# Output of a DFT surrogate for possibly hypothetical materials (not simulated directly)

Crystal & Space group & Functional & Result \\
\hline
Cu(ClO3)(OH) & Pnma & ML-r2SCAN+rVV10 and HSE06 & refractive index 1.75 \\
Mo-Zn-Pt compound MoZn2Pt2 & C222 & ML-r2SCAN meta-GGA & spin polarisation at Fermi level 4 % \\
Cs8Li12NpO24Pu3 & P-1 & ML-r2SCAN shifted to the HSE06 gap & direct absorption at 589 nm 0.0 per μm \\
palladium indium selenide (PdIn2Se4) & I4/mmm & ML-r2SCAN+rVV10 & resistivity times mean free path along best axis 25.6 ×10⁻¹⁶ Ω m² \\